At the ML-r2SCAN level, As3 Mn1 Ti2 (P-3m1, no. 164) shows a B0 of 99 GPa.